Estimated by a model fitted to DFT

W at a site normally held by Hf and an interstitial Cu atom side by side in polar orthorhombic HfO2 was studied in estimated HSE06, where its binding energy of the neutral pair equals 1.17 eV.